Surrogate-model predictions

| Crystal | Functional | Remark | Work of separation W_sep [J m⁻²] |
|---|---|---|---|
| cubic FeCo (110)/hexagonal Pr (0001) | estimated r2SCAN+rVV10 | - | 3.31 |
| hexagonal ZrB2 (10-11)/tetragonal NbTe4 (100) | estimated r2SCAN+rVV10 | - | 1.19 |
| C11b TaNi2 (112)/rhombohedral Ca2AsI (10-14) | estimated r2SCAN+rVV10 | this method failed a lab check: work of separation | 1.95 |
| hexagonal ZrNi3 (0001)/orthorhombic Ag3Sn (100) | estimated r2SCAN+rVV10 | - | 2.67 |